ruthenium tetracarbonyl (RuC4O4) (Ibam, orthorhombic), (010) surface
functional: ML-r2SCAN+rVV10
ionization potential: 5.77 eV

BaPt2O5 (P-1), (01-2) surface
functional: ML-r²SCAN
ionization potential: 4.68 eV

cesium monoantimonide (CsSb) (P21/c, monoclinic), (100) surface
functional: ML-r²SCAN
ionization potential: 2.17 eV

HfTi3Se8 (Immm), (001) surface
functional: ML-r²SCAN
ionization potential: 5.73 eV

Ag6 Au1 K1 S4 (P-3m1, trigonal), (0001) surface
functional: ML-r2SCAN+rVV10
ionization potential: 3.91 eV

As1 F4 Tl1 (C2, monoclinic), (10-1) surface
functional: ML-r²SCAN
ionization potential: 7.07 eV

Cu1 Er1 Ga2 O6 (C2/m, monoclinic), (001) surface
functional: ML-r²SCAN
remark: 4f levels left out
ionization potential: 6.53 eV

I1 Sb1 Se2 Zn4 (I-42m, tetragonal), (102) surface
functional: ML-r2SCAN+D4
ionization potential: 5.47 eV

Ag1 S2 Sc1 (R3m, rhombohedral), (11-20) surface
functional: ML-r²SCAN
ionization potential: 5.86 eV

LiLaZr2N4 (Cmcm), (131) surface
functional: ML-r²SCAN
ionization potential: 3.59 eV

C12H6O4S2 (P21/c, monoclinic), (001) surface
functional: ML-r2SCAN+rVV10
ionization potential: 5.50 eV

B2 O6 Sr1 Zr1 (R-3c, rhombohedral), (0001) surface
functional: ML-r²SCAN
ionization potential: 4.59 eV

C17H18Br2N2O (C2/c, monoclinic), (110) surface
functional: ML-r²SCAN
ionization potential: 5.53 eV

Ca3 Cu1 O4 (Pmmn, orthorhombic), (100) surface
functional: ML-r²SCAN
ionization potential: 3.70 eV

Ge4 Hf1 O10 (C2/m, monoclinic), (20-1) surface
functional: ML-r²SCAN
ionization potential: 8.14 eV

calcium metavanadate (CaV2O6) (P-1, triclinic), (110) surface
functional: ML-r²SCAN
ionization potential: 7.81 eV